Learned estimates of DFT results (not simulated directly):

InSnTaO6 (P63cm), (11-20) surface by ML-r²SCAN -> E$_{vac}$ − E$_{VBM}$ 7.29 eV
RbAu$_2$Sc$_2$AlO$_6$(1 0 0) slab (C2/m) by ML-r²SCAN -> E$_{vac}$ − E$_{VBM}$ 2.94 eV
Ba$_4$Y$_6$Br$_4$O$_{11}$(01$\bar{1}$2) slab (R$\bar{3}$c) by ML-r²SCAN+rVV10 -> E$_{vac}$ − E$_{VBM}$ 4.71 eV
SrAl2Te4 (P4/nbm), (100) surface by ML-r²SCAN+rVV10 -> E$_{vac}$ − E$_{VBM}$ 5.89 eV